Machine-learning estimates, not calculations

At the estimated r2SCAN+rVV10 level, P4/mmm NbIr(100) on Pnma Ca3AsN(100) (remark: this method failed a lab check: work of separation) shows a work of interfacial separation of 2.5 J/m^2.
At the estimated r2SCAN+rVV10 level, CaZn2As2(10-11) grown on SrZn2P2(10-11) shows a work of interfacial separation of 1.2 J/m^2.